{"formula": "film of Tl(0001) on Al2SiO5(101)", "xc": "ML-r2SCAN+rVV10", "remark": "this method failed a lab check", "interfacial work of separation [J m⁻²]": 0.39}
{"formula": "film of Ag(001) on GaPO4(01−12)", "xc": "ML-r2SCAN+rVV10", "remark": "this method failed a lab check", "interfacial work of separation [J m⁻²]": 0.72}